Values estimated by a neural network (not first-principles results).

| crystal | space group | method | remark | result |
|---|---|---|---|---|
| K2Nb3O11Sb | R-3c | ML-DFT-r2SCAN | - | electronic dielectric constant 4.74 |
| F7N2Sc3V2 | P-6c2 | ML-r2SCAN+U+rVV10 | - | G 36.8 GPa |
| As2CoMn (010) surface | Pmn21 | ML-DFT-r2SCAN | - | WF 4.87 eV |
| Ti3Al(0001) (P63/mmc) deposited on MgSiAs2(100) (I-42d), coincidence cell 2 | - | ML-r2SCAN+rVV10 | this method failed a lab check | ideal work of separation (W_sep) 2.68 J/m^2 |
| amorphous Co68B17Si12Al3 | - | ML-DFT-r2SCAN | a learned potential made the glass; the modulus is about 15% above a fully relaxed glass's | Young's modulus 184 GPa |
| Si0.1875Ge0.8125/In0.9375Al0.0625P on Si0.78125Ge0.21875(110) | - | ML-HSE06 + spin-orbit coupling | this method failed a lab check | valence band step from In0.9375Al0.0625P to Si0.1875Ge0.8125 0.64 eV |
| Ca6Ga2N2Sr | C2/m | ML-DFT-r2SCAN | - | plasma frequency ωp 2.22 eV |
| MgB-terminated MgB2(10−14)–Pd(001) interface | - | ML-r2SCAN+rVV10 | this method failed a lab check | separation work 3.76 J/m^2 |